Neural-network predictions for real and hypothetical materials

## Te2RuAu2 in I4/mmm, (301) surface
ML-r²SCAN results
work function: 4.7 eV

## ZrZn11Al in C2/m, (20-1) surface
ML-r²SCAN results
work function: 4.3 eV

## B8Mo2Pb2Sc3 (0001) in P-6m2
ML-r²SCAN results
work function: 4.5 eV

## NbRe6WC4 in I4/mmm, (103) surface
ML-r2SCAN+rVV10 results
work function: 4.8 eV

## Al2ErPt3 (10-13) in P63/mmc
ML-r²SCAN results
work function: 4.1 eV

## AuSnNb2S4 in P-3m1, (10-12) surface
ML-r2SCAN+rVV10 results
work function: 4.7 eV

## Ni5GaB in P4/mmm, (111) surface
ML-r²SCAN results
work function: 4.8 eV

## Ca2Ge4Sc3 (0 1 1) in Pnma
ML-r²SCAN results
work function: 3.4 eV

## PdRh (1 1 0) in P4/mmm
ML-r²SCAN results
work function: 4.9 eV

## Cu3GaPd3Zn (1 1 2) in I4/mmm
ML-r²SCAN results
work function: 4.7 eV

## Rh2V (2 1 1) in Fd-3m
ML-r²SCAN results
work function: 4.5 eV

## GeTaV (2 0 1) in Pnma
ML-r²SCAN results
work function: 4.3 eV

## Au2Na6Zn (1 1 3) in Amm2
ML-r²SCAN results
work function: 2.7 eV

## V12NiSi3 in Pmmm, (332) surface
ML-r²SCAN results
work function: 4.1 eV

## Dy3HfN10UZr11 (0001) in R3m
ML-r²SCAN results
work function: 4.1 eV

## La2P3Rh3 (1 1 6) in Immm
ML-r²SCAN results
work function: 3.6 eV